Properties predicted by machine learning for materials that may not exist.

Q: What does ML-DFT-r2SCAN give for the (01-12) surface of LaLiO2 (R-3m)?
A: The IP is 4.4 eV.

Task: estimate the ML model of a dielectric-dependent hybrid+SOC result for a Sr0.5Ca0.5SnO3/PbTi0.25Ge0.75O3 heterostructure grown on SrTiO3(001) (remark: this method failed a lab check).
Answer: valence band offset E_v(Sr0.5Ca0.5SnO3) − E_v(PbTi0.25Ge0.75O3) -1.7 eV